We used a machine-learned model to estimate what the named method would give for every value below; these are not calculations or measurements. Some random noise has been added.

The ML-r2SCAN segregation energy per atom (most stable interface position minus a position inside the semiconductor) for an extra molybdenum atom between lattice sites at the plane of contact between yttrium and germanium (100) (remark: an idealized interface) is -3.0 eV.
System: selenium on the Si sublattice at the junction of Zr₀.₉Y₀.₁O₁.₉₅ and silicon (100) (remark: an idealized interface; a learned potential made the glass); functional: ML-r2SCAN; best-site segregation energy (interface minus semiconductor interior): -0.9 eV.
For interstitial aluminum at the interface of SiGe (110) with an overlayer of chromium (remark: an idealized interface), we find the ML-r2SCAN segregation energy to be -2.6 eV.
Within the ML-r2SCAN approximation, the segregation energy (final minus initial energy as the dopant leaves the semiconductor interior for the best interface site) for Yb₃Si₅ on germanium (100) with one chlorine atom in an interstitial position at the interface (remark: an idealized interface) takes the value -3.55 eV.
The bulk-to-interface transfer energy (dopant energy at the best interface site minus that in the semiconductor) for an interstitial hydrogen atom in the interfacial region of hafnium oxide/silicon (100) (remark: an idealized interface; a learned potential made the glass), according to ML-r2SCAN, is -1.9 eV.
The ML-r2SCAN result for the interface segregation energy of tin on a host lattice site at the interface of SiGe (110) with an overlayer of tungsten (bcc) (remark: an idealized interface) is 0.1 eV.
Note that the ML-r2SCAN dopant segregation energy for a single ruthenium interstitial at the boundary between SiGe (110) and a film of diplatinum silicide (remark: an idealized interface) is about -2.2 eV.
As for an interstitial titanium atom at the buried interface of Cr₃Ga-covered silicon (100) (remark: an idealized interface), the solute segregation energy (energy with the dopant at its preferred interface site less that with it in the semiconductor) with ML-r2SCAN comes out at -2.7 eV.
